## (SiO2)0.67(GeO2)0.18(CaO)0.15 glass
ML-r2SCAN+rVV10 results
remark: a learned potential made the glass
Young's modulus: 62 GPa

## (La2O3)0.452(Y2O3)0.287(ZrO2)0.261 glass
ML-r2SCAN+rVV10 results
remark: a learned potential made the glass
Young's modulus: 94 GPa

## amorphous Ta42Sr32Y15Al11 oxide
ML-r2SCAN+rVV10 results
remark: a learned potential made the glass
Young's modulus: 80 GPa

## (HfO2)0.53(ZrO2)0.32(SiO2)0.15 glass
ML-r2SCAN+rVV10 results
remark: a learned potential made the glass
Young's modulus: 132 GPa